# Properties predicted by machine learning for real and hypothetical materials (not calculations)

With ML-r2SCAN meta-GGA, we obtain for Pt3In (Cmmm) a zero point energy of 21.3 meV/atom. Calculations on SrBa2Ga2N4 (Cm) with ML-r2SCAN meta-GGA yield a zero point energy of 49.0 meV/atom. Calculations on NiIn2O5 (P-1) with ML-r2SCAN+U yield a zero point energy of 66.2 meV/atom. With ML-r2SCAN meta-GGA, we obtain for ScNbPt2Si2 (R3m) a zero point energy of 40.2 meV/atom. With ML-r2SCAN+rVV10, we obtain for Ba2GeTe3 (R-3m) a zero point energy of 15.1 meV/atom. With ML-r2SCAN+U, we obtain for BaCaNi2F8 (P-1) a zero point energy of 46.4 meV/atom. Calculations on MgIn2FeF6 (Fm-3m) with ML-r2SCAN+U yield a zero point energy of 36.7 meV/atom. Calculations on Sr2Cd4S3O3 (Cmm2) with ML-r2SCAN+rVV10 yield a zero point energy of 38.3 meV/atom. With ML-r2SCAN+rVV10, we obtain for AgSn2Cl5 (C2/c) a zero point energy of 21.6 meV/atom. With ML-r2SCAN meta-GGA, we obtain for Cu2MgSnSe4 (P-42m) a zero point energy of 27.8 meV/atom. Calculations on elpasolite Cs2KCrF6 with ML-r2SCAN meta-GGA yield a zero point energy of 40.4 meV/atom. With ML-r2SCAN meta-GGA, we obtain for Al7W2N11 (P-31c) a zero point energy of 91 meV/atom. With ML-r2SCAN meta-GGA, we obtain for ZnIrSeO6 (P-31c) a zero point energy of 72.1 meV/atom. Calculations on CuMnIO6 (P4_2nm) with ML-r2SCAN meta-GGA yield a zero point energy of 69.3 meV/atom. Calculations on Al10Fe3Ni2Pd5W4 (P1) with ML-r2SCAN meta-GGA yield a zero point energy of 40.3 meV/atom. Calculations on Sr2Hf17 (P6_3/mmc) with ML-r2SCAN meta-GGA yield a zero point energy of 19.5 meV/atom. Calculations on MnY2ThS6 (R3) with ML-r2SCAN meta-GGA yield a zero point energy of 33.6 meV/atom. Calculations on Cs2Nd2In3BiTe14 (Pc) with ML-r2SCAN+rVV10 yield a zero point energy of 16.7 meV/atom. With ML-r2SCAN+U, we obtain for NaTl2MoF6 (Fm-3m) a zero point energy of 35.4 meV/atom. With ML-r2SCAN+rVV10, we obtain for Ce3Ti8SbTe16 (P-1) a zero point energy of 23.2 meV/atom. Calculations on Li2NiSiS4 (Fmm2) with ML-r2SCAN meta-GGA yield a zero point energy of 50.6 meV/atom. Calculations on CuMg31O32 (Pm-3m) with ML-r2SCAN meta-GGA yield a zero point energy of 74.3 meV/atom. Calculations on IrSi3As2 (P1) with ML-r2SCAN meta-GGA yield a zero point energy of 48.7 meV/atom. With ML-r2SCAN meta-GGA, we obtain for Yb4OF6 (P6_3mc) a zero point energy of 39.3 meV/atom. With ML-r2SCAN meta-GGA, we obtain for LaSc3O6 (P6_3/m) a zero point energy of 63.8 meV/atom. With ML-r2SCAN meta-GGA, we obtain for LaAl2CuO6 (P321) a zero point energy of 75 meV/atom. Calculations on CdIn2Ga8As12 (Aea2) with ML-r2SCAN meta-GGA yield a zero point energy of 30.8 meV/atom. With ML-r2SCAN meta-GGA, we obtain for CdPt3N (Pm-3m) a zero point energy of 32.8 meV/atom. Calculations on Al2Tl3Zn8Cu3As8S20 (I-42m) with ML-r2SCAN+rVV10 yield a zero point energy of 36.5 meV/atom. With ML-r2SCAN+rVV10, we obtain for Ca8IrPd3F19 (C2/c) a zero point energy of 45.8 meV/atom. Calculations on Na2CuF4 (P2_1/c) with ML-r2SCAN meta-GGA yield a zero point energy of 45.6 meV/atom. Calculations on Li6NdSiRu2SeO13 (P1) with ML-r2SCAN meta-GGA yield a zero point energy of 74.5 meV/atom.